Machine-learning estimates, not calculations

- C (space group Fd-3m), Fe migration by the interstitial mechanism, diamond-cubic, charge +1: estimated DFT-r2SCAN migration barrier 1.12 eV
- GaP (gallium phosphide), Mn_i migration, +1 charge state: ML-DFT-r2SCAN migration barrier 0.79 eV
- AlN (space group P63mc), O migration by the interstitial mechanism, wurtzite, charge +2: estimated DFT-r2SCAN migration barrier 2.18 eV
- polar orthorhombic hafnium oxide, Pd_i migration, +2 charge state: surrogate DFT-r2SCAN migration barrier 2.15 eV
- InGaAs2 (space group P-4m2), Se migration by the vacancy mechanism, ordered zinc-blende, on As's site, paired with a vacancy of As, charge -2: estimated DFT-r2SCAN migration barrier 2.68 eV
- θ-alumina, vacancy-assisted diffusion of substitutional As on Al sites, -3 charge state: surrogate DFT-r2SCAN migration barrier 2.92 eV
- GaSb (gallium antimonide), Sn_i migration, neutral: estimated DFT-HSE06 migration barrier 0.9 eV
- Si (silicon), vacancy-assisted diffusion of substitutional Mg on Si sites, +2 charge state: estimated DFT-r2SCAN migration barrier 1.73 eV
- bixbyite scandium oxide, Fe_i migration, +2 charge state: estimated DFT-HSE06 migration barrier 1.41 eV
- zinc-blende ZnS, Ta_i migration, +3 charge state: ML-DFT-HSE06 migration barrier 1.34 eV
- ordered zinc-blende Si0.5Ge0.5, S_i migration, +1 charge state: ML-DFT-r2SCAN migration barrier 1.4 eV
- 3C-silicon carbide, vacancy-assisted diffusion of substitutional S on Si sites, +2 charge state: ML-estimated DFT-r2SCAN migration barrier 6.15 eV
- anatase titanium dioxide, Ta_i migration, +5 charge state: ML-predicted DFT-HSE06 migration barrier 2.4 eV
- monoclinic zirconia, Mn_i migration, neutral: ML-DFT-r2SCAN migration barrier 2.49 eV
- bulk 2H-tungsten disulfide, F_i migration, +1 charge state: estimated DFT-r2SCAN migration barrier 1.27 eV
- Si2N2O (space group Cmc21), Cl migration by the vacancy mechanism, orthorhombic, on N's site, paired with a vacancy of N, charge -1: ML-predicted DFT-r2SCAN migration barrier 4.69 eV
- garnet YAG, B_i migration, +1 charge state: ML-predicted DFT-HSE06 migration barrier 1.29 eV
- tetragonal tin monoxide, Fe_i migration, +3 charge state: ML-estimated DFT-HSE06 migration barrier 0.71 eV
- Si3N4 (space group P63/m), Re migration by the interstitial mechanism, β-phase, charge +1: estimated DFT-r2SCAN migration barrier 0.83 eV
- CdTe (cadmium telluride), vacancy-assisted diffusion of substitutional Sc on Cd sites, -1 charge state: estimated DFT-r2SCAN migration barrier 1.47 eV
- bulk 2H-tungsten diselenide, Sb_i migration, +1 charge state: ML-predicted DFT-r2SCAN migration barrier 1.05 eV
- CoSi2 (space group Fm-3m), Na migration by the vacancy mechanism, fluorite-type, on Si's site, paired with a vacancy of Si: ML-estimated DFT-r2SCAN migration barrier 2.12 eV
- YF3 (space group Pnma), Br migration by the interstitial mechanism, orthorhombic, charge -1: estimated DFT-HSE06 migration barrier 0.85 eV
- α-quartz silica, P_i migration, +5 charge state: ML-predicted DFT-r2SCAN migration barrier 1.94 eV
- InP (indium phosphide), Al_i migration, +3 charge state: surrogate DFT-r2SCAN migration barrier 1.46 eV
- Cu (space group Fm-3m), Ca migration by the vacancy mechanism, fcc, on Cu's site, paired with a vacancy of Cu: estimated DFT-r2SCAN migration barrier 1.04 eV
- rhombohedral yttrium oxyfluoride, Sb_i migration, +5 charge state: ML-predicted DFT-HSE06 migration barrier 2.85 eV
- MgO (magnesium oxide), Al_i migration, -1 charge state: ML-estimated DFT-r2SCAN migration barrier 1.24 eV
- rhombohedral lithium tantalate, Pd_i migration, +1 charge state: ML-predicted DFT-r2SCAN migration barrier 1.25 eV
- GaAs (gallium arsenide), vacancy-assisted diffusion of substitutional C on As sites, -2 charge state: ML-estimated DFT-r2SCAN migration barrier 2.58 eV
- ordered ferroelectric Hf0.5Zr0.5O2, N_i migration, +1 charge state: estimated DFT-r2SCAN migration barrier 1.31 eV
- GaN (space group P63mc), Zr migration by the interstitial mechanism, wurtzite, charge +4: estimated DFT-r2SCAN migration barrier 1.68 eV